Estimates for ideal, clean interfaces

Compound & Functional & Remark & Work per unit area to separate the interface into two free surfaces [J m⁻²] \\
\hline
cubic NaBr(110) with a Td-TaIrTe$_{4}$(001) overlayer & ML-estimated r2SCAN+rVV10 & this method failed a lab check: work of separation & 0.2 \\
cubic IrP$_{3}$(100) with a cubic CsF(100) overlayer & ML-estimated r2SCAN+rVV10 & - & 0.3 \\
monoclinic PbTi$_{3}$O$_{7}$(100) with a cubic CoAl(110) overlayer & ML-estimated r2SCAN+rVV10 & this method failed a lab check: work of separation & 1 \\
P4mm PbTiO3(100) on P63mc ZnS(10-10) [4H polytype] & ML-estimated r2SCAN+rVV10 & - & 0.8 \\